compound; symmetry; theory; modulus of rigidity [GPa]
Hf5Ge3; P63/mcm; ML-r2SCAN; 84